{"formula": "cubic ScTiCuAu", "sg": "No. 216", "xc": "ML-r²SCAN", "resistivity at 300 K [μΩ cm]": 52}
{"formula": "tetragonal NaSc5Se4", "sg": "No. 87", "xc": "ML-GGA-PBEsol", "resistivity at 300 K [μΩ cm]": 79}